# Predictions of a model fitted to DFT for real and hypothetical materials (not simulated directly)

## I4/mcm Pt3Ge(112) on Pnma YScO3(001)
ML-r²SCAN+rVV10 results
remark: this method failed a lab check
work of interfacial separation: 1.78 J/m^2

## BiFe$_2$Ni$_{11}$Sn in No. 12
ML-r2SCAN results
incompressibility: 173 GPa

## InP channel with an amorphous Dy$_{0.8}$Pr$_{0.2}$O$_{0.91}$N$_{0.39}$ dielectric
ML-r²SCAN with hybrid band edges results
remark: a learned potential made the glass; this method failed a lab check; 4f levels left out
conduction-edge offset (insulator minus the semiconductor): 1.63 eV

## Cu$_3$Te$_4$V in No. 120, (110) slab
ML-r2SCAN results
ionization energy: 4.64 eV

## Cu$_2$MgSSe$_3$Sn in No. 8, magnesium monovacancy (VMg), in the growth regime where the defect forms most readily
ML-r²SCAN+rVV10 with HSE06 band edges results
remark: further charges may be stable
formation energy (E$_F$ = E$_g$/2): 1.37 eV

## Ge$_3$Zr$_5$ in No. 140, Ge–Zr antisite pair, charge: 0
ML-r2SCAN results
site-exchange energy for two neighboring atoms: 3.65 eV

## CuNaTe$_2$ in No. 58
ML-r2SCAN results
electron effective mass: 0.45 m0

## Zn6O5S in P31m
ML-r²SCAN+rVV10 results
incompressibility: 137 GPa

## LiO$_2$Sc in No. 166, (0001) slab
ML-r2SCAN results
ionization energy: 4.35 eV

## monolayer PtSe2 on IrTe2
ML-r²SCAN+rVV10 results
work of separation without relaxation: 0.38 J/m^2

## LaPt5 on GaSb(001)
ML-r2SCAN results
energy per unit interface area: 0.07 J/m^2

## a-Si$_{21}$As$_{15}$Se$_{25}$S$_{39}$ (at.%)
ML-r²SCAN with HSE06's shift results
remark: a learned potential made the glass; this method failed a lab check
estimated optical band gap (Tauc): 2.32 eV

## amorphous SiO$_2$/HfO$_2$ stack with an oxide layer whose cations are 75% molybdenum and 25% calcium
ML-r2SCAN results
remark: a learned potential made the glass; this method failed a lab check; the HfO2 is largely crystalline
threshold voltage shift ΔV$_{th}$: -0.419 V

## TmAu(110) (Pm-3m) contact on Lu$_2$WO$_6$(001) (P2/c)
ML-r²SCAN+rVV10 with HSE06 band edges results
remark: this method failed a lab check; 4f levels left out
n-type Schottky barrier: 0.58 eV

## a-Si$_{0.93}$Sc$_{0.07}$O$_{1.07}$N$_{0.6}$
ML-r2SCAN results
remark: a learned potential made the glass
estimated E$_{gap}$ (incl. tail states): 3.21 eV

## 1L-HfSe$_2$/Ir(110) interface
ML-r²SCAN+rVV10 with HSE06 band edges results
remark: this method failed a lab check
n-type Schottky barrier: 0.42 eV